Machine-learning estimates for possibly hypothetical materials (not calculations):

crystal & theory & remark & estimated Tauc gap [eV] \\
\hline
a-La-B-O (cation ratio La:B = 67:33) & ML-r2SCAN with HSE06's shift & a learned potential made the glass; this method failed a lab check & 5.53 \\
amorphous aluminum lanthanum silicon oxide (La/(Al+La+Si) = 0.37, Si/(Al+La+Si) = 0.15) & ML-r2SCAN with HSE06's shift & a learned potential made the glass; this method failed a lab check & 6.08 \\